Surrogate-model predictions

Formula & Method & Remark & Result \\
\hline
orthorhombic Sb$_{2}$S$_{3}$(101) on tetragonal InGaP$_{2}$(001) [zincblende (100)] & estimated r2SCAN+rVV10 & - & work of interfacial separation 0.53 J m-2 \\
tetragonal Sn(100) on rhombohedral Bi(0001) & estimated r2SCAN+rVV10 & - & work of interfacial separation 0.53 J m-2 \\
RuAl(110) bonded to SrO-terminated SrTiO$_{3}$(001) (cubic perovskite type) & estimated r2SCAN+rVV10 & this method failed a lab check: a work of adhesion's change between two substrates & work of separation (WoS) 0.85 J m-2 \\
P-6m2 ZrTe(10-10) on Pm-3m LaMg(110) & estimated r2SCAN+rVV10 & - & work of interfacial separation 1.51 J m-2 \\
Pnnm CuSe2(010) on Fm-3m CaO(100) & estimated r2SCAN+rVV10 & this method failed a lab check: work of separation & work of interfacial separation 0.41 J m-2 \\
face-centered cubic Au(100) on hexagonal PtSn(10$\bar{1}$0) & estimated r2SCAN+rVV10 & - & work of interfacial separation 1.94 J m-2 \\
P63/mmc Ti3SiC2(0001) on P42/mnm RuO2(110) & estimated r2SCAN+rVV10 & - & work of interfacial separation 5.39 J m-2 \\
P63/mmc Ho(10-11) on P6/mmm TaB2(0001) & estimated r2SCAN+rVV10 & - & work of interfacial separation 4.28 J m-2 \\